Machine-learning estimates, not calculations

ScAl₃(111) on a TbAs(100) substrate by estimated r2SCAN+rVV10 => work of separation 1.44 J/m²
MoC(101̄0) on a CuInO₂(011̄2) substrate by estimated r2SCAN+rVV10 (remark: this method failed a lab check: work of separation) => work of separation 1.89 J/m²
LaCu₂(101̄0) on a NiAs(101̄0) substrate by estimated r2SCAN+rVV10 => work of separation 2.72 J/m²
Zn(0001) on a Cs₂S(101) substrate by estimated r2SCAN+rVV10 (remark: this method failed a lab check: work of separation) => work of separation 0.51 J/m²
LaCuO₂(011̄2) on a BaMg₂Sb₂(101̄1) substrate by estimated r2SCAN+rVV10 => work of separation 0.77 J/m²
LiGaO₂(100)/Y(0001) interface by estimated r2SCAN+rVV10 (remark: this method failed a lab check: a work of adhesion's change between two substrates) => work of separation 2.7 J/m²
Si-terminated Ti₃SiC₂(0001)/Pd(111) interface by estimated r2SCAN+rVV10 (remark: this method has passed no lab check, and failed one on pairs that react) => work of separation 4.72 J/m²
TaO₂(101) on a SnS₂(0001) substrate by estimated r2SCAN+rVV10 (remark: this method failed a lab check: work of separation) => work of separation 1.92 J/m²
InGaAs₂(100) [zincblende (110)] on a CsN₃(110) substrate by estimated r2SCAN+rVV10 => work of separation 0.18 J/m²
Ni₃N(101̄1) on a Na₃OCl(110) substrate by estimated r2SCAN+rVV10 (remark: this method failed a lab check: work of separation) => work of separation 1.43 J/m²
Ru₅Si₃(010) on an orthorhombic perovskite BaTiO₃(100) substrate by estimated r2SCAN+rVV10 (remark: this method failed a lab check: work of separation) => work of separation 1.97 J/m²
Zr(0001) on Hf-ended SrHfO3(010) (orthorhombic perovskite structure) by estimated r2SCAN+rVV10 (remark: this method failed a lab check: a work of adhesion's change between two substrates) => work of separation 2 J/m²
Be(0001) on Mo2C(101) (ζ-Fe2N structure) by estimated r2SCAN+rVV10 (remark: this method has passed no lab check, and failed one on pairs that react) => work of separation 3.6 J/m²
CrSi₂(101̄0) on a Te(101̄0) substrate by estimated r2SCAN+rVV10 => work of separation 1.8 J/m²
YZn(110) on a Co₂Si(100) substrate by estimated r2SCAN+rVV10 => work of separation 3.85 J/m²
R-3c Ni3C(11-23) on P4/mbm Nb3Si2(100) by estimated r2SCAN+rVV10 => work of separation 4.62 J/m²